ML-r2SCAN with HSE06 band edges gives Nb at the Ti position (Nb(Ti)) in Sr3Ti2O7 (I4/mmm, No. 139) (in the growth limit that most favours this defect) (remark: further charges may be stable) a formation energy with the Fermi level at midgap of -1.05 eV.